SnHfCo2O6 in Pmn21, #31 by ML-r²SCAN+U → magnon bandwidth 14.0 meV
CuBiZrS4 in Imma by ML-r2SCAN → vibrational free energy (298 K) -20 meV/atom
AgCu3I4 in Pmn21 by ML-r²SCAN+rVV10 → minimum lattice thermal conductivity 0.350 W/(m K)
SrZr2Ru3Si9 in Cm by ML-r2SCAN → states at Fermi level 0.296 per eV per atom
Ba2In3Al4Ga in P-4m2 by ML-r2SCAN → predicted band gap with spin-orbit coupling 0.00 eV
HfNb2Te5 in Cmcm, #63, neutral V(Hf) defect, Hf-rich by ML-r²SCAN+rVV10 → change of net moment 0.01 μB
Zr3Tb2Si4 in P41212, #92 by ML-r2SCAN → rms Fermi velocity 1.92 ×10⁵ m/s
Cu3Sr2O4Br2 in I4/mmm, #139, (103) slab by ML-r2SCAN → tensile surface stress averaged over directions 0.37 N/m
Sn5GaN4 in I4/m by ML-r²SCAN+rVV10 → sunlight absorbed by an opaque piece 48.1 %
Ge5SnS6 in C2/m, #12 by ML-r²SCAN+rVV10 → vibrational free energy (100 K) 23.1 meV/atom
C19H14Pd3 in P-1, #2 by ML-r²SCAN+rVV10 shifted to the HSE06 gap → Abbe number 10.6
PtPdZnMn in Pmmm, #47 by ML-r2SCAN → predicted band gap with spin-orbit coupling 0.00 eV
AlZn3Ba2 in P-6m2, #187 by ML-r2SCAN → absorption of a small sphere in water (400 to 700 nm) 30.5 μm²/μm³
YCu3Au2 in P6mm by ML-r2SCAN → highest plasma frequency 5.76 eV
amorphous zirconium titanium hafnium oxide (Ti/(Zr+Ti+Hf) = 0.36, Hf/(Zr+Ti+Hf) = 0.11) by ML-r²SCAN with HSE06's shift (remark: a learned potential made the glass; this method failed a lab check) → refractive index at 633 nm 2.263
RuMoCo2Hf12 in P4mm, #99 by ML-r2SCAN → least unscreened plasma energy over polarisations 2.63 eV